Properties predicted by machine learning for possibly hypothetical materials (not calculations)

According to ML-r²SCAN, tetragonal Sc5Sn2Ru3C2 in P4/mbm has a ħω of the lowest plasmon of 15.2 eV.
According to ML-r²SCAN, As6ZnIn in P4/mmm has a ħω of the lowest plasmon of 17.0 eV.
According to ML-r²SCAN, tetragonal Sr2Ge3CaAl4 in P-4m2 has a ħω of the lowest plasmon of 13.1 eV.
According to ML-r²SCAN, hexagonal LaMn3B2 in P6/mmm has a ħω of the lowest plasmon of 13.3 eV.
According to ML-r²SCAN, monoclinic La4CoAu in P2_1/m has a ħω of the lowest plasmon of 10.8 eV.
At the ML-r²SCAN level, orthorhombic TiRuGe in Ima2 shows a ħω of the lowest plasmon of 20.4 eV.
According to ML-r²SCAN, monoclinic La3Al4Si2 in C2/m has a ħω of the lowest plasmon of 13.2 eV.
At the ML-r²SCAN level, tetragonal SrSbAl in P4/nmm shows a ħω of the lowest plasmon of 12.6 eV.
According to ML-r²SCAN, HfTa2Ga39Ru7 in I4/mcm has a ħω of the lowest plasmon of 15.9 eV.
According to ML-r²SCAN, monoclinic Pr3Nd3Sb8Ir14 in P2/c has a ħω of the lowest plasmon of 16.0 eV.
According to ML-r²SCAN, cubic LaNi3Ge3 in Pm-3n has a ħω of the lowest plasmon of 15.3 eV.
According to ML-r²SCAN, tetragonal BaSr3GeIr in P4/mmm has a ħω of the lowest plasmon of 8.6 eV.
According to ML-r²SCAN, trigonal ScZrTc4 in P-3m1 has a ħω of the lowest plasmon of 10.7 eV.
According to ML-r²SCAN, La2CuAl3 in P3m1 has a ħω of the lowest plasmon of 12.8 eV.
According to ML-r²SCAN, hexagonal CaMg2Cu9 in P6_3/mmc has a ħω of the lowest plasmon of 8.9 eV.
At the ML-r²SCAN level, hexagonal ordered Ba0.5Sr0.5AuTl in P6_3/mmc shows a ħω of the lowest plasmon of 8.7 eV.
At the ML-r²SCAN level, Zn11Fe3Cu3PdRh4 in C2 shows a ħω of the lowest plasmon of 14.0 eV.
According to ML-r²SCAN, hexagonal Zn3PdIn3Ge2 in P-62m has a ħω of the lowest plasmon of 13.1 eV.
According to ML-r²SCAN, Pt8Mg3 in C2/m has a ħω of the lowest plasmon of 22.2 eV.
At the ML-r²SCAN level, tetragonal Ti3Zn2Au in P4/mmm shows a ħω of the lowest plasmon of 14.1 eV.
According to ML-r²SCAN, hexagonal Ti3Pd3GeSi2 in P-62m has a ħω of the lowest plasmon of 17.9 eV.
At the ML-r²SCAN level, tetragonal CoNi2Ga3 in P4/mmm shows a ħω of the lowest plasmon of 17.2 eV.
According to ML-r²SCAN, hexagonal Mg3Ru3Ge2Ga in P-62m has a ħω of the lowest plasmon of 18.7 eV.
At the ML-r²SCAN level, Mo2Mg13 in P-1 shows a ħω of the lowest plasmon of 12.1 eV.